Estimates for ideal, clean interfaces

Pb(111)/TiB(101) by ML-r2SCAN+rVV10 (remark: this method has passed no lab check, and failed one on pairs that react) => reversible work per unit area to separate the interface into two free surfaces 1.9 J m-2
Cr₂O₃(011̄2) deposited on NiSi₃P₄(100) by ML-r2SCAN+rVV10 => work per unit area to separate the interface into two free surfaces 1 J m-2